Crystal, Space group, Method, log-log slope of magnetic moment versus volume
Sr2NiF6, "P42/mnm, No. 136", ML-r²SCAN+U, 0.0